Values estimated by a neural network for materials that may not exist

ML-r²SCAN+rVV10 shifted to the HSE06 gap gives Al1 Cl4 In1 [C2/c] a direct absorption at 589 nm of 0.0 per μm.
ML-r²SCAN shifted to the HSE06 gap with spin–orbit coupling predicts that Cs1 Nb3 O8 [Cmcm] has a direct absorption at 589 nm of 0.0 per μm.
ML-r²SCAN shifted to the HSE06 gap gives Ag2CuF4 [P21/c] a direct absorption at 589 nm of 0.0 per μm.
ML-r²SCAN+U shifted to the HSE06 gap gives Cr2 Mn3 O30 Sn5 Zr5 [P1̄] a direct absorption at 589 nm of 0.2 per μm.
ML-r²SCAN+U+rVV10 shifted to the HSE06 gap gives NH4VI3 [P63] a direct absorption at 589 nm of 0.0 per μm.
ML-r²SCAN shifted to the HSE06 gap predicts that TlGa(BO3)2 [R-3] has a direct absorption at 589 nm of 0.0 per μm.
ML-r²SCAN+rVV10 shifted to the HSE06 gap gives As2 Au1 H4 N3 S2 [C2/c] a direct absorption at 589 nm of 0.0 per μm.
ML-r²SCAN+rVV10 shifted to the HSE06 gap predicts that Cl6 In1 Pb1 Sc1 [P312] has a direct absorption at 589 nm of 0.0 per μm.
ML-r²SCAN+U shifted to the HSE06 gap gives Al3 Cr1 O6 [Pc] a direct absorption at 589 nm of 0.0 per μm.
ML-r²SCAN shifted to the HSE06 gap gives O6 Pb3 Po2 Ra2 S8 [C2/m] a direct absorption at 589 nm of 0.8 per μm.
ML-r²SCAN shifted to the HSE06 gap predicts that O8 P3 Rb1 [Pc] has a direct absorption at 589 nm of 0.0 per μm.
ML-r²SCAN+rVV10 shifted to the HSE06 gap gives Ge34 H22 Mo6 O14 Zn4 [P1̄] a direct absorption at 589 nm of 2.5 per μm.
ML-r²SCAN+rVV10 shifted to the HSE06 gap gives K4 Se6 Sn1 Ti1 [P1] a direct absorption at 589 nm of 0.0 per μm.
ML-r²SCAN shifted to the HSE06 gap predicts that C₁₆H₁₄O₂S [P1̄] has a direct absorption at 589 nm of 0.0 per μm.
ML-r²SCAN shifted to the HSE06 gap predicts that B1 Ba1 Ca1 F1 O3 [Cm] has a direct absorption at 589 nm of 0.0 per μm.
ML-r²SCAN+rVV10 shifted to the HSE06 gap gives Cu1 F2 H24 O8 P4 Se26 [P1̄] a direct absorption at 589 nm of 0.0 per μm.
ML-r²SCAN shifted to the HSE06 gap predicts that Cs2 H6 K1 Mn1 N6 [P2₁2₁2₁] has a direct absorption at 589 nm of 0.0 per μm.
ML-r²SCAN shifted to the HSE06 gap gives K2 Li1 O4 P1 [Cm] a direct absorption at 589 nm of 0.0 per μm.
ML-r²SCAN+rVV10 shifted to the HSE06 gap gives Ca2 Np1 Rb3 S6 [C2/m] a direct absorption at 589 nm of 0.1 per μm.
ML-r²SCAN+rVV10 shifted to the HSE06 gap gives B1 Li1 Na2 S3 [Pmmn] a direct absorption at 589 nm of 0.0 per μm.
ML-r²SCAN shifted to the HSE06 gap predicts that Ba2 Bi1 O6 Pt1 [I4̄] has a direct absorption at 589 nm of 35.9 per μm.
ML-r²SCAN+U shifted to the HSE06 gap gives La6Zr3Mn5O23 [R3c] a direct absorption at 589 nm of 1.1 per μm.
ML-r²SCAN+rVV10 shifted to the HSE06 gap predicts that Br3 Ca1 Na1 [R3̄] has a direct absorption at 589 nm of 0.0 per μm.
ML-r²SCAN shifted to the HSE06 gap gives Cr1 H1 O4 Y1 [C2/m] a direct absorption at 589 nm of 0.0 per μm.